Compound & Symmetry & Method & Smallest eigenvalue of the unscreened plasma frequency tensor [eV] \\
\hline
intermetallic MgAlCu$_{24}$ & No. 83 & ML-r²SCAN & 7.63 \\
CaZn2GaGd & I-4m2 & ML-r²SCAN & 3.04 \\
Sc3ZrCu8 & P3m1 & ML-r²SCAN & 2.94 \\
intermetallic Ni$_{24}$Pt$_{5}$ & No. 217 & ML-r²SCAN & 4.44 \\
CuMnIr₂ & P4/mmm & ML-r²SCAN & 4.11 \\
intermetallic Mg$_{5}$NiAg & No. 123 & ML-r²SCAN & 6.29 \\
intermetallic MgHfTi & No. 129 & ML-r²SCAN & 2.08 \\
neodymium rhodium silicide Nd$_{3}$Rh$_{3}$Si & No. 63 & ML-r²SCAN & 2.18 \\
yttrium tantalum cobalt germanide YTa$_{2}$Co$_{4}$Ge$_{4}$ & No. 71 & ML-r²SCAN & 1.70 \\
yttrium cobalt silicide YCo$_{3}$Si$_{4}$ & No. 156 & ML-r²SCAN & 2.19 \\
lanthanum platinum titanium nitride La$_{3}$Pt$_{2}$Ti$_{2}$N$_{3}$ & No. 139 & ML-r²SCAN & 1.94 \\
intermetallic SrY$_{8}$InPt$_{6}$ & No. 51 & ML-r²SCAN & 2.38 \\